| Crystal | Symmetry | Case | Functional | Remark | Result |
|---|---|---|---|---|---|
| Ca6NiPtAu4 | P-42_1c | - | ML-r²SCAN+rVV10 | - | shear modulus 24.0 GPa |
| MgCdSe2 | Pna2_1 | Cd(Se) | ML-DD-RSH-CAM | further charges may be stable | transition level above valence band (0/-1) 3.31 eV |
| AsSeS glass (atomic ratio As:Se:S = 27:27:46) | - | - | ML-r²SCAN with HSE06's shift | a learned potential made the glass; this method failed a lab check | predicted Tauc gap 1.86 eV |
| LiNbRu2 | Fm-3m | single Ru ↔ Nb site swap, charge: 0 | ML-r2SCAN meta-GGA | - | energy to exchange two nearby atoms 0.66 eV |
| HfSi2 on Ge(111) | - | - | ML-r2SCAN meta-GGA | - | interface energy 0.72 J/m² |
| GeSn(BO3)2 | R-3 | - | ML-r²SCANh | without LO-TO splitting | top optical phonon 1255 cm-1 |
| α-CaF2(110)/rhombohedral MoS2(0001) heterointerface | - | - | ML-r²SCAN+rVV10 with HSE06 band edges | - | valence offset (film less substrate) -3.23 eV |
| V2Rh3Cu | Cmmm | - | ML-r2SCAN meta-GGA | - | bulk modulus 227 GPa |
| GaGeAsS | P3m1 | - | ML-r²SCAN+rVV10 | - | predicted band gap 1.03 eV |
| amorphous Si84Ti16 oxynitride with 36% N | - | - | an ML model of a learned potential | - | density 2.74 g/cm³ |
| AsSbS glass (atomic ratio As:Sb:S = 17:73:10) | - | - | ML-r2SCAN meta-GGA | a learned potential made the glass | static dielectric constant 39.0 |
| crystalline V3MoC4/a-ZrO2 stack | - | - | ML-r2SCAN meta-GGA | a learned potential made the glass; this method failed a lab check | effective work function 4.26 eV |
| monolayer ZrNCl/NiTe2 interface | - | - | ML-r²SCAN+rVV10 | - | unrelaxed work of separation 0.22 J/m² |
| BaV8O20(101) surface | P2 | from the bulk band edges | ML-r²SCAN+U | - | ionization energy 6.83 eV |
| Sr6Zn2Si | Pnnm | - | ML-HSE06 hybrid DFT | - | predicted band gap 0.00 eV |
| CoNiSn4 | P4/mmm | - | ML-r2SCAN meta-GGA | - | plasma frequency 4.91 eV |